These calculated values have been blurred a little, so none is exact

zinc-blende InP in F-43m, Se on P's site next to Zn on In's site | approximate HSE | pairing energy (> 0 is attractive) for neutral pair from neutral constituents: 1.69 eV
GeO2 in P42/mnm, Au migration by the interstitial mechanism, rutile, charge +3 | approximate HSE | E$_{mig}$ along [0 0 1]: 0.1 eV
Si, pair made of a S substitutional and an As substitutional | approximate HSE | pairing energy (> 0 is attractive) for ($\mathrm{As_{Si}}$–$\mathrm{S_{Si}}$)$^{•}$ from $\mathrm{As_{Si}}^{•}$ + $\mathrm{S_{Si}}^{×}$: 1.38 eV
monoclinic HfO$_2$, pair made of Cu at an interstitial site and a Lu-on-Hf substitution | approximate HSE | (2-/0) level relative to the valence band maximum: 5.17 eV
h-BN in P6$_3$/mmc, hexagonal, pair made of a Si-on-B substitution and a Be-on-B substitution | approximate HSE (remark: Be_B–Si_B(-2) may not be converged) | pairing energy (> 0 is attractive) for n-type limit, E$_F$ = E$_c$: 0.48 eV
Al1 N1, $\mathrm{Si_{i}}$ diffusion, q = +4 | approximate r²SCAN (remark: r2SCAN's barrier changed by +0.40 eV from the smaller supercell to the larger, so it may not be converged in the cell's size) | E$_{mig}$ within the (0 0 1) plane: 2.69 eV
rhombohedral LaAlO3 in R-3c, Si on Al's site next to a vacancy of La | approximate HSE | (2-/-) level relative to the valence band maximum: 0.33 eV
Ga1 Sb1, pair made of H at an interstitial site and a Sb vacancy defect | approximate HSE (remark: v_Sb–H_i(-1) can rearrange into a lower defect; v_Sb–H_i can rearrange into a lower defect; v_Sb(-1) can rearrange into a lower defect; v_Sb can rearrange into a lower defect; the host may rearrange around H_i(-1)) | pairing energy (> 0 is attractive) for n-type limit, E$_F$ = E$_c$: 1.43 eV
bixbyite In$_2$O$_3$, pair made of a N-on-O substitution and a F-on-O substitution | approximate HSE | (0/+) level relative to the valence band maximum: 1.16 eV
4H-SiC, pair made of the C self-interstitial and C on the Si site | approximate HSE | pairing energy (> 0 is attractive) for ($\mathrm{C_{Si}}$–$\mathrm{C_{i}}$)$^{••}$ from $\mathrm{C_{Si}}^{×}$ + $\mathrm{C_{i}}^{••}$: 4.01 eV
beta-Si$_3$N$_4$, pair made of a Mg-on-Si substitution and a Ge-on-Si substitution | approximate HSE (remark: Ge_Si–Mg_Si(-2) is lower with its parts further apart; Ge_Si–Mg_Si(-4) has rearranged away from the named sites; some electrons of Ge_Si–Mg_Si(-4) may be the host's own; Ge_Si–Mg_Si(-4) may not be converged) | (4-/2-) level relative to the valence band maximum: 5.32 eV
Al2 O3 in R$\bar{3}$c, rhombohedral, $\mathrm{H_{i}}$ diffusion, corundum, q = -1 | approximate r²SCAN | 3D migration energy barrier E$_m$: 1.7 eV
O2 Sn1 in P4$_2$/mnm, tetragonal, Ge–vacancy pair moving on the Sn sublattice, rutile, q = -4 | approximate r²SCAN (remark: r2SCAN's barrier changed by -0.31 eV from the smaller supercell to the larger, so it may not be converged in the cell's size) | 3D migration energy barrier E$_m$: 2.42 eV
zinc-blende GaP in F-43m, Zn on Ga's site next to a vacancy of Ga | approximate HSE (remark: Zn_Ga–v_Ga can rearrange into a lower defect; v_Ga can rearrange into a lower defect) | pairing energy (> 0 is attractive) for n-type limit, E$_F$ = E$_c$: -1.05 eV
rutile TiO2 in P42/mnm, Ga on Ti's site next to Ga on Ti's site | approximate HSE (remark: sensitive to the host's soft mode; Ga_Ti–Ga_Ti can rearrange into a lower defect) | (2-/0) level relative to the valence band maximum: 0.26 eV
Au, Cu–vacancy pair moving on the Au sublattice | approximate r²SCAN | 3D migration energy barrier E$_m$: 1.15 eV
Ga1 N1, pair made of the N self-interstitial and a C-on-Ga substitution | approximate HSE | pairing energy (> 0 is attractive) for ($\mathrm{C_{Ga}}$–$\mathrm{N_{i}}$)$^{×}$ from $\mathrm{C_{Ga}}^{•}$ + $\mathrm{N_{i}}$′: 3.7 eV
HfZrO4 in Pc, Mg on Hf's site next to Ta on Hf's site, an ordered alloy | approximate HSE (remark: some electrons of Mg_Hf–Ta_Hf(-5) may be the host's own; Mg_Hf–Ta_Hf(-5) may not be converged) | (5-/2-) level relative to the valence band maximum: 5.33 eV
α-quartz SiO$_2$ in P3$_2$21, trigonal, pair made of K at an interstitial site and a B-on-Si substitution | approximate HSE | pairing energy (> 0 is attractive) for ($\mathrm{B_{Si}}$–$\mathrm{K_{i}}$)$^{•}$ from $\mathrm{B_{Si}}^{×}$ + $\mathrm{K_{i}}^{•}$: 0.7 eV
fluorite CaF$_2$, pair made of a Na-on-Ca substitution and a Na-on-Ca substitution | approximate HSE | pairing energy (> 0 is attractive) for neutral pair from neutral constituents: 0.54 eV
ZnTe in F-43m, Co migration by the interstitial mechanism, zinc-blende, charge +1, unpaired electrons: 2 | approximate r²SCAN (remark: The search reached its limit of time before it had tried every likely hop, so a lower path is likelier than usual) | 3D migration energy barrier E$_m$: 0.36 eV
As2 Ga1 In1 in P$\bar{4}$m2, tetragonal, $\mathrm{Na_{i}}$ diffusion, ordered zinc-blende, q = +1 | approximate r²SCAN | E$_{mig}$ within the (0 0 1) plane: 0.89 eV
Ge, C-vacancy complex | approximate HSE | pairing energy (> 0 is attractive) for ($\mathrm{C_{Ge}}$–$\mathrm{Vac_{Ge}}$)′′′ from $\mathrm{C_{Ge}}^{×}$ + $\mathrm{Vac_{Ge}}$′′′: 0 eV
YF3 in Pnma, Co migration by the interstitial mechanism, orthorhombic, charge 0, unpaired electrons: 1 | approximate r²SCAN | E$_{mig}$ along [0 1 0]: 0.29 eV